Machine-learning estimates, not calculations

The Ni–Li complex (Ni(i)–Li(i)) in zincblende GaAs was studied in ML-predicted HSE06, where its binding energy (positive if they attract) (between neutral defects) equals 0.14 eV.
The Zn–Cd complex (Zn(Ga)–Cd(Ga)) in wurtzite GaN (P63mc, No. 186) was studied in ML-predicted HSE06, where its binding energy (positive if they attract) (Cd_Ga(0) + Zn_Ga(0) → Cd_Ga–Zn_Ga(0)) equals 0.36 eV.
Within estimated HSE06, F on O's site next to Se on O's site in α-quartz SiO2 (P3221) is found to have a binding energy (positive if they attract) (between neutral defects) of 0.64 eV.
The H–Zr complex (H(i)–Zr(Hf)) in m-HfO2 was studied in ML-HSE06, where its binding energy (positive if they attract) (Zr_Hf(0) + H_i(-1) → Zr_Hf–H_i(-1)) equals 0.11 eV.
Within ML-HSE06, As on N's site next to Mg on Al's site in wurtzite AlN (P63mc) is found to have a binding energy (positive if they attract) (As_N(+1) + Mg_Al(0) → As_N–Mg_Al(+1)) of 1.61 eV.
Within estimated HSE06, the Na–vacancy complex (Na(i)–V(C)) in 4H-SiC (P63mc, No. 186) is found to have a binding energy (positive if they attract) (v_C(0) + Na_i(+1) → v_C–Na_i(+1)) of 1.08 eV.
The Fe–Cl complex (Fe(i)–Cl(i)) in diamond cubic Si was studied in ML-HSE06, where its binding energy (positive if they attract) (Cl_i(+1) + Fe_i(0) → Cl_i–Fe_i(+1)) equals 0.61 eV.
Fe on Ga's site next to interstitial F in beta-Ga2O3 (C2/m) was studied in ML-estimated HSE06, where its binding energy (positive if they attract) (Fermi level at mid-gap) equals 0.14 eV.